A fitted model's guesses for real and hypothetical materials.

| formula | symmetry | system | method | result |
|---|---|---|---|---|
| HgLa3O | Imma | (110) facet | an ML model of the study of adsorption in HSE06+D4 (starting from r2SCAN's structures) | adsorption energy of hydrogen from HSE06 with the D4 dispersion correction -0.98 eV |
| F4GeZn | Pnma | (001) facet | ML-r2SCAN meta-GGA | E_ad of Cl using r²SCAN 0.60 eV |